Estimated by a model fitted to DFT

The platinum-lithium pair (Pt$_\text{Si}$–Li$_\text{i}$) in 4H-SiC was studied in estimated HSE06 (remark: shallow levels aren't counted), where its ε(0/-1) − E$_{v}$ equals 1.89 eV.
Within surrogate HSE06, Br on As's site next to Si on Ga's site in zinc-blende GaAs (remark: shallow levels aren't counted) is found to have an ε(+1/-1) − E$_{v}$ of 1.26 eV.